Q: What does ML-r2SCAN with HSE06 band edges give for the interface between Cu2As and InAlAs2(001) (remark: this method failed a lab check)?
A: The ΦBn is 0.66 eV.

Task: estimate the ML-r2SCAN meta-GGA result for the (001) facet of SrGeIn (Pnma).
Answer: E_vac − EF 3.00 eV